Neural-network predictions for real and hypothetical materials (not first-principles results)

- Be2Nb2O7 (Fdd2): ML-r2SCAN+U K_0 177 GPa
- CaAg2Bi2(010) surface (Cmcm, #63): ML-RPBE E_ads(H) from RPBE 0.38 eV
- NaLiNdCuOSeS (Pmmn): ML-r2SCAN+rVV10 CBM effective mass 0.55 m0
- La2SeF4(001) surface (P42/mnm, #136), from the bulk band edges: ML-r2SCAN E_vac − E_VBM 5.97 eV
- NiAl(110)/SiO2(100) (rutile structure): ML-r2SCAN+rVV10 with HSE06 band edges electron barrier height 2.63 eV
- BaPbSiS4(012) surface (P21/m, #11), from the bulk band edges: ML-r2SCAN+rVV10 E_vac − E_VBM 5.48 eV
- Gd2TaO5 (P21/c, #14): ML-r2SCAN+rVV10 formation enthalpy -3.50 eV/atom
- Sc2SbN (R-3m), (10-14) surface: ML-PBEsol workfunction 3.81 eV
- ordered Mo0.25W0.75S2 (Cm, #8), sulfur–tungsten anti-site defect pair, charge: 0: ML-r2SCAN+rVV10 antisite pair formation energy (nearby sites) 8.70 eV
- Rb2Zr4O3N3(01-12) surface (P3m1, #156): ML-r2SCAN surface energy per unit area 0.77 J/m2
- niobium trisulphide (P21/c, #14), Br dopant on a S site: ML-HSE06 (remark: further charges may be stable) acceptor ionization energy (0/−) 0.66 eV
- Ba3In2TeO9 (P-3m1, #164): ML-r2SCAN+rVV10 hole eff. mass 2.18 m0